Estimates for ideal, clean interfaces

Within surrogate r2SCAN+rVV10, rock salt-structured VC (110) with an Ag (001) overlayer (remark: this method has passed no lab check, and failed one on pairs that react) is found to have a work of separation of 2.47 J/m². Al-terminated γ-LiAlO2-structured LiAlO$_{2}$ (101) with a CuPd (110) overlayer was studied in surrogate r2SCAN+rVV10 (remark: this method failed a lab check: a work of adhesion's change between two substrates), where its work of separation equals 1.41 J/m². Fm-3m Co(100) on Cmcm DyCl3(010) was studied in surrogate r2SCAN+rVV10 (remark: this method failed a lab check: work of separation), where its work of separation equals 0.73 J/m². Within surrogate r2SCAN+rVV10, Cmcm Hf3AlN(001) on Fm-3m Pd(111) is found to have a work of separation of 4.81 J/m². the La$_{2}$O$_{2}$S (0001) (P-3m1)/InP (111)A (F-43m) interface was studied in surrogate r2SCAN+rVV10, where its work of separation equals 1.28 J/m². the TaNi$_{2}$ (110) (I4/mmm)/HfN (100) (Fm-3m) interface was studied in surrogate r2SCAN+rVV10, where its work of separation equals 3.23 J/m². Within surrogate r2SCAN+rVV10, the Ga (111) (Cmce)/RhF$_{3}$ (10-14) (R-3c) interface (remark: this method failed a lab check: work of separation) is found to have a work of separation of 2.86 J/m². Within surrogate r2SCAN+rVV10, MnP-structured NiSi (011) with a Sr (001) overlayer (remark: this method has passed no lab check, and failed one on pairs that react) is found to have a work of separation of 2.24 J/m². Within surrogate r2SCAN+rVV10, the LiGa (100) (Fd-3m)/RuSb$_{2}$ (010) (Pnnm) interface (remark: this method failed a lab check: work of separation) is found to have a work of separation of 1.53 J/m². Within surrogate r2SCAN+rVV10, the LiTl (100) (Pm-3m)/TiS$_{2}$ (0001) (P-3m1) interface (remark: this method failed a lab check: work of separation) is found to have a work of separation of 1.78 J/m². Within surrogate r2SCAN+rVV10, Im-3m Na(111) on P-6m2 TaN(11-20) is found to have a work of separation of 1.62 J/m². ilmenite-structured MgTiO$_{3}$ (0001) with a Pb (111) overlayer was studied in surrogate r2SCAN+rVV10 (remark: this method failed a lab check: a work of adhesion's change between two substrates), where its work of separation equals 0.54 J/m². Within surrogate r2SCAN+rVV10, Ni(001) on MoN-ended MoN(11−20) (δ-MoN structure) (remark: this method has passed no lab check, and failed one on pairs that react) is found to have a work of separation of 3.78 J/m². the CdS (110) (F-43m)/Dy$_{2}$O$_{2}$Te (103) (I4/mmm) interface was studied in surrogate r2SCAN+rVV10, where its work of separation equals 0.69 J/m². C40-structured TaSi$_{2}$ (10−11) with a RuAl (110) overlayer was studied in surrogate r2SCAN+rVV10 (remark: this method has passed no lab check, and failed one on pairs that react), where its work of separation equals 4.29 J/m². the C (0001) (P6$_{3}$/mmc)/Ni (111) (Fm-3m) interface was studied in surrogate r2SCAN+rVV10, where its work of separation equals 0.67 J/m².